Estimates from a network trained on simulations for real and hypothetical materials (not simulated directly).

Al4CoIn4La2Pt (Cmc2_1, orthorhombic); ML-DFT (r2SCAN); formation energy per atom: -0.57 eV atom⁻¹